These calculated values have been blurred a little, so none is exact

Task: estimate the approximate HSE06 result for the Ti–Ca complex (Ti_{Hf}–Ca_{Hf}) in m-hafnium dioxide (remark: the host may rearrange around Ca_Hf–Ti_Hf(+1); the host may rearrange around Ca_Hf(0)).
Answer: binding energy (positive if they attract) (Ca_Hf(0) + Ti_Hf(+1) → Ca_Hf–Ti_Hf(+1)) 0.22 eV